# Learned estimates of DFT results for possibly hypothetical materials

We ran ML-r2SCAN+rVV10 on tetragonal Mn₆Po₄Si in I4/mmm, #139 and found that its effective hole mass parallel to the ab plane is 1.0 mₑ.
When tetragonal AlNaO₄Sn in I-4, #82 is calculated with ML-r2SCAN+rVV10, the effective hole mass parallel to the ab plane is 8 mₑ.
We ran ML-r2SCAN+rVV10 on Cs4YTe3Cl4F9 in I4/mmm and found that its effective hole mass parallel to the ab plane is 1.0 mₑ.
We ran ML-DFT (r2SCAN) on trigonal AsO₆PtSm in P-31c, #163 and found that its effective hole mass parallel to the ab plane is 5 mₑ.
When trigonal Ca₄CdSe₅ in P3m1, #156 is calculated with ML-r2SCAN+rVV10, the effective hole mass parallel to the ab plane is 1.5 mₑ.
We ran ML-DFT (r2SCAN) on trigonal Ba₃O₉PtTi₂ in P-3m1, #164 and found that its effective hole mass parallel to the ab plane is 2.7 mₑ.
When tetragonal AgTe₈Y₅ in I-4, #82 is calculated with ML-r2SCAN+rVV10, the effective hole mass parallel to the ab plane is 0.5 mₑ.
We ran ML-DFT (r2SCAN) on trigonal Hg₃P₂S₄Se₄ in P-3m1, #164 and found that its effective hole mass parallel to the ab plane is 1.5 mₑ.
We ran ML-DFT (r2SCAN) on Co2Sn3Se3 in R-3 and found that its effective hole mass parallel to the ab plane is 0.29 mₑ.
When tetragonal Ca₂MnO₆V in I4/m, #87 is calculated with ML-r2SCAN+U, the effective hole mass parallel to the ab plane is 1.8 mₑ.
When trigonal Fe₂O₁₂Rb₃Sb₃ in P31m, #157 is calculated with ML-DFT (r2SCAN), the effective hole mass parallel to the ab plane is 4 mₑ.
When rhombohedral C₂K₂O₆Sr in R-3m, #166 is calculated with ML-DFT (r2SCAN), the effective hole mass parallel to the ab plane is 1.6 mₑ.
When rhombohedral InS₂₁Sn₃Y₉ in R3, #146 is calculated with ML-DFT (r2SCAN), the effective hole mass parallel to the ab plane is 4 mₑ.
When hexagonal F₆Fr₄LiNa in P-6, #174 is calculated with ML-DFT (r2SCAN), the effective hole mass parallel to the ab plane is 10 mₑ.
When BiTiSbO6 in P-31c is calculated with ML-DFT (r2SCAN), the effective hole mass parallel to the ab plane is 0.7 mₑ.
When tetragonal Br₄Na₃Rb in I-42m, #121 is calculated with ML-r2SCAN+rVV10, the effective hole mass parallel to the ab plane is 3.1 mₑ.
When rhombohedral Ag₃As₂Na₃ in R-3m, #166 is calculated with ML-DFT (r2SCAN), the effective hole mass parallel to the ab plane is 0.3 mₑ.
When rhombohedral Br₅Fr₃Pd in R3m, #160 is calculated with ML-r2SCAN+rVV10, the effective hole mass parallel to the ab plane is 11 mₑ.
When trigonal Br₃Cs₂Li in P-3m1, #164 is calculated with ML-r2SCAN+rVV10, the effective hole mass parallel to the ab plane is 4 mₑ.
When trigonal B₂Cs₃Nb₃O₁₂ in P31m, #157 is calculated with ML-DFT (r2SCAN), the effective hole mass parallel to the ab plane is 7 mₑ.
We ran ML-DFT (r2SCAN) on Ce4ThO10 in I4/m and found that its effective hole mass parallel to the ab plane is 2.1 mₑ.
When tetragonal Br₂F₄PtRb₂ in I4/mmm, #139 is calculated with ML-DFT (r2SCAN), the effective hole mass parallel to the ab plane is 4 mₑ.
We ran ML-r2SCAN+rVV10 on Si21H30CuF6Ba in R3 and found that its effective hole mass parallel to the ab plane is 5 mₑ.
When tetragonal Ca₂GeP₄Sn in I-4, #82 is calculated with ML-DFT (r2SCAN), the effective hole mass parallel to the ab plane is 0.8 mₑ.